Calculated results with some random noise added

| Crystal | Space group | System | Method | Remark | Result |
|---|---|---|---|---|---|
| zinc-blende SiGe | F-43m | first-neighbour pair formed by the B-on-Si substitution and the Si vacancy, an ordered alloy | approximate HSE06 | B_Si–v_Si can rearrange into a lower defect | transition level for 0/-1 relative to the VBM 1.06 eV |
| α-quartz SiO2 | - | C substituting for Si in the first coordination shell of B at a site normally held by Si | approximate HSE06 | the host may rearrange around B_Si–C_Si(+1) | energy of the +1/0 transition above the valence band top 0.99 eV |